Estimates, from a fitted model

# ML-estimated static relative permittivity; ML-estimated volume per atom [Å³]; ML-estimated energy of formation [eV per atom]; ML-estimated bulk modulus [GPa]; ML-estimated band-gap energy [eV]
O5SiSrTi: 62 12.2 -3.32 120 3.57
Zn0.71Ni0.29HF: 9.2 10.0 -1.34 44.5 4.14
AlGaO9PrTb3: 16.2 12.9 -3.55 164 5.33
Ga0.97Al0.03MoSe2: 12.4 22 -0.62 63 1.15
AgBGeS4: 8.9 19.6 -0.42 42.0 2.80
PbTi0.87Sn0.13O3: 144 12.9 -2.42 78 3.73
Zn0.422Ga0.3965Al0.0165S: 9.7 20 -0.98 60 3.36
In0.6Sc0.4N: 21.9 13.7 -0.85 149 2.17
Ni2.38Mn0.62P2O8: 7.3 10.8 -2.11 119 4.00
FeSc2Se4: 14.3 23 -1.45 66 1.25
K3Cs(MoO4)2: 6.8 19.2 -2.23 26.6 4.66
Al0.91In0.09N: 9.7 10.9 -1.48 195 5.05
Br2O6Sr: 6.9 16.4 -0.82 31.9 5.31
Cd0.43Zn0.57O: 10.0 13.2 -1.56 127 2.72
K3Ho0.97Nd0.03Si2O7 (space group P63/m, No. 176): 8.0 15.6 -3.03 70 5.80
NiO7Sr2Ti2: 28.1 12.6 -3.04 133 2.84
Sr0.2Ba1.8YNbCe0.016O6.032: 43.0 15.0 -3.43 142 3.80
Ba2As2O7 (barium pyroarsenate): 9.4 16.7 -2.39 52 4.81
As2O13Te4: 13.1 14.5 -1.22 38.3 3.95
Ge2HfO7Sr: 11.2 13.8 -2.77 111 5.28
Sr2B5ClS9: 9.3 19.8 -1.08 38.6 3.43
Ba3Sb2Se9Sr: 17.7 31 -1.35 32.7 1.48
K2O8Se2Sr: 9.3 15.5 -1.78 39.3 4.96
Cu0.6Zn0.4O: 11.2 10.8 -1.14 100 1.77